Machine-learning estimates for possibly hypothetical materials (not calculations)

Task: estimate the ML-r2SCAN result for Au6Pd2Pt in #12.
Answer: modulus of elasticity in shear 34.5 GPa